Estimated by a model fitted to DFT

monoclinic hafnium oxide [P21/c], Li-B pair (Li_i–B_Hf)
functional: ML-HSE06
association energy (neutral defects, positive = bound): 5.94 eV

3C-SiC [F-43m], F on Si's site next to Ge on C's site
functional: ML-predicted HSE06
remark: shallow levels aren't counted
(0/-1) charge transition level below the CBM: 0.3 eV